Compound & Symmetry & Functional & Θ$_D$ [K] \\
\hline
Zn$_{11}$SnY & C2/m & ML-r2SCAN & 324 \\